Crystal & Symmetry & Functional & Remark & Highest zone-center phonon [cm-1] \\
\hline
trigonal RuTiHfO$_{6}$ & P$\bar{3}$1m & ML-DFT (r2SCAN) & without LO-TO splitting & 748 \\